Machine-learning estimates, not calculations

orthorhombic SrSn(111)/fcc Co(111) stack | ML-r2SCAN+rVV10 | work of separation 2.1 J/m²
P21/m HfSe3(001) on P42/nmc ZrO2(100) | ML-r2SCAN+rVV10 | work of separation 0.6 J/m²
cubic TmAu(111)/hexagonal WN(0001) stack | ML-r2SCAN+rVV10 | work of separation 4.5 J/m²
rock salt-structured HfC(110) with a Pt₃Sn(111) overlayer | ML-r2SCAN+rVV10 (remark: this method has passed no lab check, and failed one on pairs that react) | work of separation 4.1 J/m²
tetragonal Nb₄N₅(100)/cubic CaO(100) stack | ML-r2SCAN+rVV10 (remark: this method failed a lab check: work of separation) | work of separation 1.1 J/m²
orthorhombic HfSi₂(001)/tetragonal HfO₂(001) stack | ML-r2SCAN+rVV10 (remark: this method failed a lab check: work of separation) | work of separation 1.5 J/m²
hexagonal Ru(10-10)/tetragonal NbP(001) stack | ML-r2SCAN+rVV10 | work of separation 5.1 J/m²
TiO₂(110) (brookite type) with a Be(0001) overlayer | ML-r2SCAN+rVV10 (remark: this method failed a lab check: a work of adhesion's change between two substrates) | work of separation 0.9 J/m²